Estimates from a network trained on simulations (not simulated directly).

amorphous Y2O3–ZnO (63.9 mol% Y2O3, 36.1 mol% ZnO) | ML-DFT-r2SCAN (remark: a learned potential made the glass) | εs: 17.8
amorphous Al0.61B0.39O0.85N0.44 | ML-DFT-r2SCAN (remark: a learned potential made the glass) | εs: 7.5
amorphous Ba32Sb27Te28S13 (at.%) | ML-DFT-r2SCAN (remark: a learned potential made the glass) | εs: 24.4
amorphous Zr0.83Si0.17O1.83N0.12 | ML-DFT-r2SCAN (remark: a learned potential made the glass) | εs: 20.2
amorphous Si0.55Nb0.27P0.18O1.56N0.44 | ML-DFT-r2SCAN (remark: a learned potential made the glass) | εs: 7.9
amorphous Ge39Si26Ni20Hf15 oxide | ML-DFT-r2SCAN (remark: a learned potential made the glass) | εs: 7.7
amorphous HfO2–TiO2–ZrO2–Al2O3 (73.2 mol% HfO2, 17.5 mol% TiO2, 6.2 mol% ZrO2, 3.1 mol% Al2O3) | ML-DFT-r2SCAN (remark: a learned potential made the glass) | εs: 20.2
amorphous B2O3–SiO2–CaO–Ta2O5 (49.6 mol% B2O3, 24.8 mol% SiO2, 20.2 mol% CaO, 5.4 mol% Ta2O5) | ML-DFT-r2SCAN (remark: a learned potential made the glass) | εs: 5.69
amorphous SiO2–Y2O3–P2O5 (66.7 mol% SiO2, 18.7 mol% Y2O3, 14.7 mol% P2O5) | ML-DFT-r2SCAN (remark: a learned potential made the glass) | εs: 6.99
amorphous Sc0.76Nb0.24O0.76N0.65 | ML-DFT-r2SCAN (remark: a learned potential made the glass) | εs: 26.9
amorphous Al0.56Si0.4B0.04O0.85N0.57 | ML-DFT-r2SCAN (remark: a learned potential made the glass) | εs: 8.1
amorphous Ge11Te31S58 (at.%) | ML-DFT-r2SCAN (remark: a learned potential made the glass) | εs: 13.1
amorphous SiO2–La2O3–Al2O3 (63.9 mol% SiO2, 25.9 mol% La2O3, 10.2 mol% Al2O3) | ML-DFT-r2SCAN (remark: a learned potential made the glass) | εs: 12.0
amorphous Ta63La18Si12Bi7 oxide | ML-DFT-r2SCAN (remark: a learned potential made the glass) | εs: 17.8
amorphous Si76C18O3H3 (at.%, 2.171 g/cc) | ML-DFT-r2SCAN (remark: a learned potential made the glass) | εs: 15.4
amorphous Si0.58Zr0.31B0.11O0.28N1.11 | ML-DFT-r2SCAN (remark: a learned potential made the glass) | εs: 13.5
amorphous As56Si30Ti14 oxide | ML-DFT-r2SCAN (remark: a learned potential made the glass) | εs: 7.18
amorphous ZnO–GeO2–In2O3–SnO2 (55 mol% ZnO, 30.7 mol% GeO2, 5.8 mol% In2O3, 8.5 mol% SnO2) | ML-DFT-r2SCAN (remark: a learned potential made the glass) | εs: 12.1
amorphous Ga29Te61Se10 | ML-DFT-r2SCAN (remark: a learned potential made the glass) | εs: 20.5
amorphous Sn40Hf37Te17Zn6 oxide | ML-DFT-r2SCAN (remark: a learned potential made the glass) | εs: 16.1
amorphous Si0.5Y0.26B0.24O1.01N0.5 | ML-DFT-r2SCAN (remark: a learned potential made the glass) | εs: 9.1
amorphous Ge27P21Se52 (at.%) | ML-DFT-r2SCAN (remark: a learned potential made the glass) | εs: 11.3
amorphous In2O3–MgO–B2O3 (44.7 mol% In2O3, 37.4 mol% MgO, 17.9 mol% B2O3) | ML-DFT-r2SCAN (remark: a learned potential made the glass) | εs: 12.6
amorphous ZrO2–TiO2–Li2O (57.3 mol% ZrO2, 34.6 mol% TiO2, 8.1 mol% Li2O) | ML-DFT-r2SCAN (remark: a learned potential made the glass) | εs: 23.8
amorphous Ti44Nb31Zr25 oxide | ML-DFT-r2SCAN (remark: a learned potential made the glass) | εs: 26.5
amorphous In51Se33S16 (at.%) | ML-DFT-r2SCAN (remark: a learned potential made the glass) | εs: 21.8
amorphous Si57Ga16Al14Sc13 oxide | ML-DFT-r2SCAN (remark: a learned potential made the glass) | εs: 6.32
amorphous Sr37Nb29Te8Se26 (at.%) | ML-DFT-r2SCAN (remark: a learned potential made the glass) | εs: 15.7
amorphous In2O3–GeO2–Al2O3–ZnO (28.5 mol% In2O3, 51.4 mol% GeO2, 10.4 mol% Al2O3, 9.7 mol% ZnO) | ML-DFT-r2SCAN (remark: a learned potential made the glass) | εs: 11.8
amorphous SiO2–GeO2–Al2O3 (82.1 mol% SiO2, 12.6 mol% GeO2, 5.3 mol% Al2O3) | ML-DFT-r2SCAN (remark: a learned potential made the glass) | εs: 4.19
amorphous Ge2Sb10Te88 (at.%) | ML-DFT-r2SCAN (remark: a learned potential made the glass) | εs: 41.7
amorphous Si0.6Mg0.33Ca0.04P0.03O0.6N0.7 | ML-DFT-r2SCAN (remark: a learned potential made the glass) | εs: 8.9